Estimates, from a fitted model

Columns: ML-estimated band gap [eV]; ML-estimated volume per atom [Å³/atom]; ML-estimated thermal conductivity [W/(m K)]
Se0.8Te0.2 is 1.44 27.8 1.23
YbYFe2O6 is 1.95 11.26 4.04
Na5TeNO4 is 3.24 14.86 1.50
rhombohedral Bi1.37Sb0.63Te2S (No. 166) is 0.29 30.8 0.80
CsPrCdSe2.6O0.4 is 2.51 30.6 0.64
BaHfTl2Se4 (C2/c) is 1.59 30.1 0.51
NaZnN is 1.43 12.94 7.1
Al2CdHg3S7 is 2.47 23.4 0.63